Estimates from a network trained on simulations for materials that may not exist.

With ML-r2SCAN+rVV10, we obtain for Ag3TaF8 (C222) a mean phonon frequency of 232 cm-1.